Rough figures, taken from calculations and perturbed at random

## monoclinic HfO2, W at a site normally held by Hf directly beside one S atom in place of a host O atom
approximate HSE06 results
remark: a level of S_O–W_Hf may be missing
pair binding energy at total charge +4: -0.5 eV

## 4H-SiC, As on the Si site next to Ge substituting for Si
approximate HSE06 results
Fermi-level-dependent binding energy at mid-gap: 0.16 eV

## w-AlN, nearest-neighbor pair of a Li atom occupying an Al site and a Ga_Al substitution
approximate HSE06 results
(0/-1) level measured from the valence band maximum: 1.34 eV

## wurtzite GaN [P63mc], Ga vacancy in the first coordination shell of substitutional Zn on the Ga site
approximate HSE06 results
remark: Zn_Ga–v_Ga(0) can rearrange into a lower defect; the host may rearrange around Zn_Ga–v_Ga(0); Zn_Ga–v_Ga can rearrange into a lower defect
transition level below conduction band (0/-1): 1.71 eV

## β-Ga2O3, substitutional Cl on the O sublattice paired with Li at a Ga site
approximate HSE06 results
remark: the host may rearrange around Cl_O–Li_Ga(+2)
defect-pair binding energy for Cl_O(+1) + Li_Ga(+1) → Cl_O–Li_Ga(+2): 0.67 eV